Surrogate-model predictions

At the ML-HSE06 level, a complex of Ge in place of one In atom and Mg in place of one In atom in zinc-blende InP shows a charge-neutral pair binding energy of 1.64 eV. According to ML-estimated HSE06, a nearest-neighbor pair of substitutional Mo on the Si sublattice and Bi at a Si site in silicon (remark: shallow levels aren't counted) has a transition level for +1/0 relative to the VBM of 0.95 eV. According to ML-r2SCAN, interstitial N diffusion in ZnO (P63mc) (wurtzite, charge +3) has a migration barrier of 1.34 eV. According to estimated HSE06, N at an interstitial site as a nearest neighbour of the Re_Zr substitutional defect in Hf0.5Zr0.5O2 in hafnia's polar orthorhombic form, with Hf and Zr in alternate (001) planes has a complex binding energy for total charge 0 of 0.69 eV. At the ML-estimated HSE06 level, the Ag_Al-K_i pair in θ-Al2O3 (remark: shallow levels aren't counted) shows a E(0/-1) − E_VBM of 1.78 eV. At the ML-predicted HSE06 level, a nearest-neighbor pair of a zirconium atom occupying a carbon site and arsenic in place of one carbon atom in 3C-SiC (F-43m) (remark: shallow levels aren't counted) shows a location of ε(+3/+2) above the valence band edge of 0.49 eV. According to surrogate HSE06, the Sc_Hf substitutional defect directly beside Be at an interstitial site in monoclinic HfO2 has a binding energy associated with Sc_Hf(-1) + Be_i(+2) → Sc_Hf–Be_i(+1) of 0.88 eV. According to ML-estimated HSE06, the Ca_Al-N_i pair in wurtzite AlN has a neutral binding energy of 2.25 eV.